Surrogate-model predictions

hexagonal BN, substitutional Sb impurity at the B site adjacent to a substitutional Ti impurity at the B site by estimated HSE06 → pairing energy (positive = bound) for (Sb_B-Ti_B)^2+ formed from Sb_B^1+ + Ti_B^1+ 0.02 eV
ZnGaInO4 in P2/m, substitutional La impurity at the Ga site adjacent to the Co interstitial, ordered alloy by ML-predicted HSE06 (remark: shallow levels aren't counted) → charge-state transition level (1+/2+) referenced to the VBM 1.97 eV
diamond (C), substitutional Sc atom adjacent to the C self-interstitial by surrogate HSE06 → pairing energy (positive = bound) for (Sc_C-C_i)^0 formed from Sc_C^0 + C_i^0 3.81 eV
2H-MoS2 in P63/mmc, Cl on S's site next to interstitial Be by estimated HSE06 → pairing energy (positive = bound) for (Cl_S-Be_i)^2+ formed from Cl_S^1+ + Be_i^1+ -0.11 eV
rutile GeO2 in P42/mnm, substitutional Ti impurity at the Ge site adjacent to a substitutional Ti impurity at the Ge site by ML-predicted HSE06 → pairing energy (positive = bound) for Fermi level in the middle of the gap 0.09 eV
HfO2 in Pca21, Lu on Hf's site next to Mg on Hf's site by ML-predicted HSE06 → pairing energy (positive = bound) for Fermi level in the middle of the gap -0.27 eV
Si, substitutional B atom adjacent to a substitutional Ga atom by surrogate HSE06 (remark: shallow levels aren't counted) → charge-state transition level (1-/0) referenced to the VBM 0.21 eV
diamond-cubic Ge in Fd-3m, S on Ge's site next to Zn on Ge's site by ML-estimated HSE06 → pairing energy (positive = bound) for Fermi level in the middle of the gap 1.64 eV
fluorite-type CaF2, interstitial In (In_i) diffusion, q=+1 by surrogate r2SCAN → migration barrier 1.27 eV
zinc-blende InP in F-43m, Ga on P's site next to S on P's site by surrogate HSE06 (remark: shallow levels aren't counted) → charge-state transition level (1+/2+) under the CBM 1.09 eV
ordered Hf0.5Zr0.5O2 in Pc, substitutional Ti impurity at the Hf site adjacent to the C interstitial, ordered alloy by ML-estimated HSE06 → pairing energy (positive = bound) for Fermi level at the host's own trapped hole's level 0.69 eV
alpha-quartz SiO2 in P3221, C on O's site next to Ga on O's site by ML-predicted HSE06 → pairing energy (positive = bound) for (C_O-Ga_O)^1- formed from C_O^0 + Ga_O^1- 2.64 eV
MgO in Fm-3m, Fe on Mg's site next to Sc on Mg's site by ML-HSE06 (remark: shallow levels aren't counted) → charge-state transition level (1+/2+) referenced to the VBM 2.92 eV
sinoite (Si2N2O), substitutional Mn impurity at the Si site adjacent to the F interstitial by estimated HSE06 (remark: shallow levels aren't counted) → charge-state transition level (0/1+) referenced to the VBM 0.22 eV
4H-SiC, Re–vacancy pair moving on the Si sublattice, q=-1 by ML-predicted r2SCAN → migration barrier 4.08 eV
alpha-Al2O3 in R-3c, Re on Al's site next to interstitial K by ML-HSE06 → pairing energy (positive = bound) for Fermi level at the valence band maximum -1.39 eV